crystal; space group; system; functional; remark; result
Co₂P₂O₇; P1̄; F replacing O; ML-r2SCAN with HSE06 band edges; further charges may be stable; (+/0) CTL above the VBM 3.42 eV
Nb₆Al₇; R3̄m; -; ML-r2SCAN+rVV10; -; G 103 GPa